Fe(110) on LaScO3(010) (orthorhombic perovskite structure) by ML-r2SCAN+rVV10 (remark: this method failed a lab check) -> ideal work of separation (W_sep) 1.77 J/m²
P2₁/c MoO₂(101̄) contact on R3̄m NaHoS₂(101̄4) by ML-r2SCAN+rVV10 with HSE06 band edges (remark: this method failed a lab check; 4f levels left out) -> electron barrier height 2.22 eV
RhIrNi₂Al₁₀Sr₂ [#12] by ML-DFT-r2SCAN -> unscreened plasma frequency 3.92 eV
C₃H₇NO [#2], interstitial H diffusion, ion charge: 1, path: the easiest by ML-HSE06 on a learned potential's paths -> barrier height for migration 0.33 eV
Ni₂FeCa₄C₅(110) surface [#12] by ML-DFT-r2SCAN -> surface energy σ 1.10 J/m²
C14H15Br5O4 [P-1] by ML-r2SCAN+rVV10 -> estimated E_gap 3.52 eV
Ni₂LaC₂(001) surface [#63] by ML-r2SCAN+rVV10 -> electron work function 2.15 eV
Pnma Ni₂Si(101) contact on I4̄3d Bi₄Ge₃O₁₂(110) by ML-r2SCAN+rVV10 with HSE06 band edges (remark: this method failed a lab check) -> electron barrier height 2.02 eV